Machine-learning estimates for possibly hypothetical materials

ML-DFT-r2SCAN run on TiRuOsGe in F-43m, (210) surface finished: work function = 4.09 eV